Surrogate-model predictions

Pmmn CuTe (001)/Fm-3m Th (100) by surrogate r2SCAN+rVV10 -> work of separation 1.78 J m-2
Im-3m Li (110)/P-31m Li2ZrF6 (10-10) by surrogate r2SCAN+rVV10 (remark: this method failed a lab check: work of separation) -> work of separation 0.42 J m-2
I4/mmm NbGa3(001) on P21/m HfSe3(101) by surrogate r2SCAN+rVV10 (remark: this method failed a lab check: work of separation) -> work of separation 1.79 J m-2
P63/mmc Ru (10-10)/Fm-3m GeTe (100) by surrogate r2SCAN+rVV10 (remark: this method failed a lab check: work of separation) -> work of separation 3.03 J m-2
Pm-3m LiTl(111) on P21/c MoO2(010) by surrogate r2SCAN+rVV10 -> work of separation 1.36 J m-2
Fm-3m Ir(100) on Fm-3m NaF(100) by surrogate r2SCAN+rVV10 (remark: this method failed a lab check: work of separation) -> work of separation 0.41 J m-2
Ibam SiS2 (010)/P4/nmm NdSF (001) by surrogate r2SCAN+rVV10 -> work of separation 0.34 J m-2
P-6m2 MoC (10-10)/R-3m TlBiS2 (0001) by surrogate r2SCAN+rVV10 (remark: this method failed a lab check: work of separation) -> work of separation 0.69 J m-2
Pa-3 PdAs2 (110)/P4mm BaTiO3 (210) by surrogate r2SCAN+rVV10 (remark: this method failed a lab check: work of separation) -> work of separation 0.9 J m-2
R-3m LaCuO2(01-12) on Pnma MgB4(101) by surrogate r2SCAN+rVV10 -> work of separation 1.61 J m-2
P63/mmc ZrNi3 (10-10)/I41/a SrWO4 (101) by surrogate r2SCAN+rVV10 (remark: this method failed a lab check: work of separation) -> work of separation 1.01 J m-2
P42/mnm IrO2(110) on Cmce P(010) by surrogate r2SCAN+rVV10 (remark: this method failed a lab check: work of separation) -> work of separation 1.37 J m-2
SrHfO3 (001)–Fe (110) interface by surrogate r2SCAN+rVV10 (remark: this method failed a lab check: a work of adhesion's change between two substrates) -> work of separation 1.7 J m-2
Fm-3m Th(111) on Fm-3m Au(100) by surrogate r2SCAN+rVV10 -> work of separation 3.37 J m-2
MoSi2 (110)–Ba (110) interface by surrogate r2SCAN+rVV10 (remark: this method has passed no lab check, and failed one on pairs that react) -> work of separation 1.85 J m-2
Pm-3m NbIr3 (100)/Fd-3m YRh2 (111) by surrogate r2SCAN+rVV10 -> work of separation 4.53 J m-2